Machine-learning estimates, not calculations

surrogate r2SCAN+rVV10 run on AgInS2(101)/Xe(110) finished: interfacial work of separation = 0.18 J/m^2
surrogate r2SCAN+rVV10 run on Ba2Nb5O9(001)/PrMg2(110) finished: interfacial work of separation = 1.96 J/m^2
surrogate r2SCAN+rVV10 run on I4/mmm MoSi2(101) on Pmn21 WTe2(001) finished: interfacial work of separation = 0.61 J/m^2
surrogate r2SCAN+rVV10 run on InSe(0001) (P63/mmc)/Mg2V2O7(001) finished: interfacial work of separation = 0.28 J/m^2
surrogate r2SCAN+rVV10 run on PdCoO2(01-15)/Ta5Si3(110) finished: interfacial work of separation = 4.37 J/m^2
surrogate r2SCAN+rVV10 run on PbZrO3(001)/Ba2CaWO6(001) finished: interfacial work of separation = 2.72 J/m^2
surrogate r2SCAN+rVV10 run on Y2C(10-14)/CuAl(11-2) finished: interfacial work of separation = 2.43 J/m^2
surrogate r2SCAN+rVV10 run on NaHoS2(10-14)/MgSiN2(010) finished: interfacial work of separation = 0.84 J/m^2
surrogate r2SCAN+rVV10 run on Zr3Te(100)/TlBr(100) (remark: this method failed a lab check: work of separation) finished: interfacial work of separation = 1.18 J/m^2
surrogate r2SCAN+rVV10 run on P63/mmc Lu(0001) on I4/mmm WSi2(101) finished: interfacial work of separation = 3.87 J/m^2
surrogate r2SCAN+rVV10 run on Co2FeAl(111)/AlGaN2(010) [wurtzite (10-10)] (remark: this method failed a lab check: work of separation) finished: interfacial work of separation = 2.3 J/m^2
surrogate r2SCAN+rVV10 run on BaMoO3(110)/cubic GeTe(111) (remark: this method failed a lab check: work of separation) finished: interfacial work of separation = 0.66 J/m^2
surrogate r2SCAN+rVV10 run on ZnGeO3(0001)/c-BN(111)B finished: interfacial work of separation = 2.44 J/m^2
surrogate r2SCAN+rVV10 run on thortveitite-structured Y2Si2O7(110) covered by Rh(111) (remark: this method failed a lab check: a work of adhesion's change between two substrates) finished: interfacial work of separation = 1.14 J/m^2
surrogate r2SCAN+rVV10 run on B6O(10-11)/ZnSiO3(100) finished: interfacial work of separation = 2.56 J/m^2
surrogate r2SCAN+rVV10 run on CaZn2As2(0001)/ZrS3(001) finished: interfacial work of separation = 0.43 J/m^2